Output of a DFT surrogate for materials that may not exist (not calculations)

We ran ML-HSE06 + spin-orbit coupling on the In0.9375Ga0.0625As0.9375Sb0.0625/Al0.75Ga0.25As0.3125Sb0.6875 heterojunction (substrate: In0.25Al0.75As(001)) (remark: this method failed a lab check) and found that its ΔEc (Al0.75Ga0.25As0.3125Sb0.6875 relative to In0.9375Ga0.0625As0.9375Sb0.0625) is 0.96 eV.
We ran ML-HSE06 + spin-orbit coupling on the MgS/In0.5625Ga0.4375As0.0625P0.9375 heterojunction (substrate: GaAs(110)) (remark: this method failed a lab check) and found that its ΔEc (In0.5625Ga0.4375As0.0625P0.9375 relative to MgS) is -0.53 eV.
We ran ML-HSE06 + spin-orbit coupling on the AlxGa1−xAs (x = 0.75)/AlAs1−xPx (x = 0.9375) heterojunction (substrate: GaAs(001)) (remark: this method failed a lab check) and found that its ΔEc (AlAs0.0625P0.9375 relative to Al0.75Ga0.25As) is -0.55 eV.
When the GaAs/Al0.1875Ga0.8125As0.9375Sb0.0625 heterojunction (substrate: GaAs(001)) is calculated with ML-HSE06 + spin-orbit coupling (remark: this method failed a lab check), the ΔEc (Al0.1875Ga0.8125As0.9375Sb0.0625 relative to GaAs) is 0.10 eV.
We ran ML-HSE06 + spin-orbit coupling on the AlxGa1−xAs (x = 0.0625)/AlAs1−xSbx (x = 0.3125) heterojunction (substrate: ZnS(110)) (remark: this method failed a lab check) and found that its ΔEc (AlAs0.6875Sb0.3125 relative to Al0.0625Ga0.9375As) is -0.55 eV.
When In0.3125Ga0.6875As/In0.1875Al0.5Ga0.3125As0.25Sb0.75 on InP(001) is calculated with ML-HSE06 + spin-orbit coupling (remark: this method failed a lab check), the ΔEc (In0.1875Al0.5Ga0.3125As0.25Sb0.75 relative to In0.3125Ga0.6875As) is 0.93 eV.
When GaAs0.0625P0.9375/Al0.5625Ga0.4375As0.125P0.875 on GaAs(001) is calculated with ML-HSE06 + spin-orbit coupling (remark: this method failed a lab check), the ΔEc (Al0.5625Ga0.4375As0.125P0.875 relative to GaAs0.0625P0.9375) is -0.13 eV.
We ran ML-HSE06 + spin-orbit coupling on the Ge1−xSnx (x = 0.125)/In0.4375Al0.125Ga0.4375P heterojunction (substrate: Ge0.96875Sn0.03125(001)) (remark: this method failed a lab check) and found that its ΔEc (In0.4375Al0.125Ga0.4375P relative to Ge0.875Sn0.125) is 0.37 eV.
When the InxGa1−xP (x = 0.3125)/Al0.5625Ga0.4375As0.6875P0.3125 heterojunction (substrate: Ge(110)) is calculated with ML-HSE06 + spin-orbit coupling (remark: this method failed a lab check), the ΔEc (Al0.5625Ga0.4375As0.6875P0.3125 relative to In0.3125Ga0.6875P) is 0.04 eV.
We ran ML-HSE06 + spin-orbit coupling on the CdxZn1−xO (x = 0.25)/InxAl1−xN (x = 0.25) heterojunction (substrate: Al0.1875Ga0.8125N(10−10)) (remark: this method failed a lab check) and found that its ΔEc (In0.25Al0.75N relative to Cd0.25Zn0.75O) is 0.91 eV.
When In0.125Ga0.875Sb/Al0.0625Ga0.9375Sb on In0.875Al0.125As(001) is calculated with ML-HSE06 + spin-orbit coupling (remark: this method failed a lab check), the ΔEc (Al0.0625Ga0.9375Sb relative to In0.125Ga0.875Sb) is 0.12 eV.
When the InxAl1−xAs (x = 0.4375)/In0.1875Al0.1875Ga0.625As heterojunction (substrate: GaAs(110)) is calculated with ML-HSE06 + spin-orbit coupling (remark: this method failed a lab check), the ΔEc (In0.1875Al0.1875Ga0.625As relative to In0.4375Al0.5625As) is -0.02 eV.
When the GaAs1−xSbx (x = 0.4375)/In0.5Al0.5As0.375P0.625 heterojunction (substrate: In0.9375Ga0.0625P(001)) is calculated with ML-HSE06 + spin-orbit coupling (remark: this method failed a lab check), the ΔEc (In0.5Al0.5As0.375P0.625 relative to GaAs0.5625Sb0.4375) is 0.29 eV.
We ran ML-HSE06 + spin-orbit coupling on the In0.625Ga0.375As0.8125P0.1875/InxGa1−xP (x = 0.4375) heterojunction (substrate: GaAs(001)) (remark: this method failed a lab check) and found that its ΔEc (In0.4375Ga0.5625P relative to In0.625Ga0.375As0.8125P0.1875) is 0.58 eV.
When the Zn0.625Mg0.375S0.875Te0.125/AlxGa1−xP (x = 0.25) heterojunction (substrate: Zn0.1875Mg0.8125S(110)) is calculated with ML-HSE06 + spin-orbit coupling (remark: this method failed a lab check), the ΔEc (Al0.25Ga0.75P relative to Zn0.625Mg0.375S0.875Te0.125) is 0.05 eV.
We ran ML-HSE06 + spin-orbit coupling on the AlAs1−xPx (x = 0.25)/Si1−xSnx (x = 0.125) heterojunction (substrate: Si(001)) (remark: this method failed a lab check) and found that its ΔEc (Si0.875Sn0.125 relative to AlAs0.75P0.25) is -0.10 eV.
We ran ML-HSE06 + spin-orbit coupling on GaAs0.5Sb0.5/Al0.5625Ga0.4375P on In0.625Ga0.375As0.4375P0.5625(001) (remark: this method failed a lab check) and found that its ΔEc (Al0.5625Ga0.4375P relative to GaAs0.5Sb0.5) is -0.20 eV.
When the InAs1−xPx (x = 0.75)/In0.6875Al0.3125As0.1875P0.8125 heterojunction (substrate: InAs0.0625P0.9375(001)) is calculated with ML-HSE06 + spin-orbit coupling (remark: this method failed a lab check), the ΔEc (In0.6875Al0.3125As0.1875P0.8125 relative to InAs0.25P0.75) is 0.44 eV.
We ran ML-HSE06 + spin-orbit coupling on Si0.75Ge0.25/Si0.59375Ge0.40625 on Si0.75Ge0.25(001) (remark: this method failed a lab check) and found that its ΔEc (Si0.59375Ge0.40625 relative to Si0.75Ge0.25) is 0.10 eV.
We ran ML-HSE06 + spin-orbit coupling on the In0.375Al0.0625Ga0.5625As/In0.1875Al0.5625Ga0.25As0.875Sb0.125 heterojunction (substrate: InAs(001)) (remark: this method failed a lab check) and found that its ΔEc (In0.1875Al0.5625Ga0.25As0.875Sb0.125 relative to In0.375Al0.0625Ga0.5625As) is 0.57 eV.
We ran ML-HSE06 + spin-orbit coupling on the AlP1−xSbx (x = 0.8125)/Zn0.1875Cd0.5Mg0.3125Te heterojunction (substrate: In0.375Al0.625As(001)) (remark: this method failed a lab check) and found that its ΔEc (Zn0.1875Cd0.5Mg0.3125Te relative to AlP0.1875Sb0.8125) is 0.01 eV.
When Cd0.125Zn0.875O/In0.3125Ga0.6875N on Al0.1875Ga0.8125N(0001) is calculated with ML-HSE06 + spin-orbit coupling (remark: this method failed a lab check), the ΔEc (In0.3125Ga0.6875N relative to Cd0.125Zn0.875O) is -0.16 eV.
We ran ML-HSE06 + spin-orbit coupling on Zn0.875Cd0.0625Mg0.0625S/In0.1875Al0.375Ga0.4375P on AlP(001) (remark: this method failed a lab check) and found that its ΔEc (In0.1875Al0.375Ga0.4375P relative to Zn0.875Cd0.0625Mg0.0625S) is -0.07 eV.
We ran ML-HSE06 + spin-orbit coupling on the InxGa1−xAs (x = 0.3125)/In0.625Al0.125Ga0.25As heterojunction (substrate: InP(001)) (remark: this method failed a lab check) and found that its ΔEc (In0.625Al0.125Ga0.25As relative to In0.3125Ga0.6875As) is 0.04 eV.